# Machine-learning estimates for real and hypothetical materials (not first-principles results)

[ML-r2SCAN+rVV10] Pb2MoO5 [P-4n2], neutral O vacancy, O-rich: defect formation enthalpy ΔHf = 4.2 eV